Output of a DFT surrogate for known or invented materials

According to ML-HSE06 on a learned potential's paths, vacancy-mediated Al self-diffusion in AlAg$_{2}$BTe$_{4}$ in I$\bar{4}$, No. 82 (ion charge: 1, path: the easiest) has a diffusion barrier of 1.14 eV. According to ML-r²SCAN on a learned potential's paths, U interstitial migration in UNd$_{2}$S$_{5}$ in Pnma, No. 62 (ion charge: 2, path: the easiest) has a diffusion barrier of 1.34 eV. At the ML-r²SCAN on a learned potential's paths level, Mo interstitial migration in Mo$_{2}$TiB$_{2}$ in P4/mbm, No. 127 (path: the easiest) shows a diffusion barrier of 0.58 eV. At the ML-r²SCAN on a learned potential's paths level, Ir interstitial migration in Ir in P6$_{3}$/mmc, No. 194 (path: the easiest) shows a diffusion barrier of 0.77 eV. According to ML-r²SCAN on a learned potential's paths, Li interstitial migration in antifluorite Li$_{2}$O (ion charge: 1, path: the easiest) has a diffusion barrier of 0.56 eV. At the ML-HSE06 on a learned potential's paths level, Y migration by the vacancy mechanism in NdYGa6O12 in Cm (charge: 2, path: the easiest) shows a diffusion barrier of 3.01 eV. According to ML-r²SCAN+rVV10 on a learned potential's paths, Te migration by the vacancy mechanism in LaSc3Te6 in P21/m (charge: -2, path: the easiest) has a diffusion barrier of 1.14 eV. At the ML-HSE06 on a learned potential's paths level, S migration by the interstitial mechanism in Zn3BeS4 in I-42m (path: the easiest) shows a diffusion barrier of 0.40 eV. At the ML-r²SCAN on a learned potential's paths level, O interstitial migration in ScLu$_{3}$O$_{6}$ in R$\bar{3}$, No. 148 (ion charge: -2, path: the easiest) shows a diffusion barrier of 1.10 eV. According to ML-HSE06 on a learned potential's paths, vacancy-mediated Ni self-diffusion in NiF$_{2}$ in P4$_{2}$/mnm, No. 136 (ion charge: 2, path: the easiest) has a diffusion barrier of 1.24 eV. According to ML-r²SCAN on a learned potential's paths, Zr interstitial migration in Os$_{4}$Zr$_{11}$ in Fm$\bar{3}$m, No. 225 (path: the easiest) has a diffusion barrier of 0.98 eV. According to ML-r²SCAN on a learned potential's paths, P migration by the vacancy mechanism in Mg4P6ON12 in I-43m (charge: 2, path: the easiest) has a diffusion barrier of 2.61 eV. According to ML-HSE06 on a learned potential's paths, O migration by the vacancy mechanism in AlMoO4 in C2/m (charge: -2, path: the easiest) has a diffusion barrier of 0.94 eV. At the ML-r²SCAN on a learned potential's paths level, vacancy-mediated Zn self-diffusion in Ga$_{2}$ZnRu in I$\bar{4}$2d, No. 122 (path: the easiest) shows a diffusion barrier of 1.04 eV. According to ML-r²SCAN+rVV10 on a learned potential's paths, Ga migration by the vacancy mechanism in Ga4Sb3P in P-43m (charge: 3, path: the easiest) has a diffusion barrier of 1.52 eV. At the ML-r²SCAN on a learned potential's paths level, vacancy-mediated Al self-diffusion in In$_{3}$AlAs$_{8}$ in P2$_{1}$/c, No. 14 (path: the easiest) shows a diffusion barrier of 1.85 eV.